Estimated by a model fitted to DFT

formula	symmetry	system	method	remark	result
monoclinic ZrO2	P21/c	C on O's site next to interstitial Co	ML-estimated HSE06 hybrid DFT	shallow levels aren't counted	transition level above valence band (-1/-2) 4.64 eV
monoclinic HfO2	P21/c	Be on Hf's site next to S on O's site	ML-estimated HSE06 hybrid DFT	shallow levels aren't counted	transition level above valence band (+4/+2) 1.58 eV